Within ML-r²SCAN+rVV10, non-crystalline GeO2-Ta2O5-Al2O3-ZrO2 (molar ratio 75.2:13.3:7.9:3.6) (remark: a learned potential made the glass) is found to have a Young modulus of 63 GPa.